Machine-learning estimates, not calculations

Formula & System & Theory & Remark & Result \\
\hline
monoclinic HfO2 & complex of silver at a hafnium site and substitutional lanthanum on the hafnium sublattice & ML-predicted HSE06 & shallow levels aren't counted & -2/-3 level relative to the VBM 2.25 eV \\
4H-SiC & nearest-neighbor pair of tellurium in place of one carbon atom and oxygen at a carbon site & surrogate HSE06 & shallow levels aren't counted & +2/0 level relative to the VBM 2.45 eV \\
θ-Al2O3 & nearest-neighbor pair of gallium substituting for aluminum and chlorine at an oxygen site & surrogate HSE06 & shallow levels aren't counted & transition level above valence band (+1/-1) 5.98 eV \\